Estimated by a model fitted to DFT

formula; functional; W_sep [J m⁻²]
Pnma TiB(001) on P42/mnm CoGa3(001); surrogate r²SCAN+rVV10; 4.04